* tetragonal MoSi₂(001)/normal spinel MgIn₂S₄(100): ML-r2SCAN+rVV10 with HSE06 band edges (remark: this method failed a lab check) electron barrier height 0.47 eV
* Fm-3m NbN(100) on R-3m Bi2Te3(0001): ML-r2SCAN+rVV10 with HSE06 band edges (remark: this method failed a lab check) electron barrier height -0.98 eV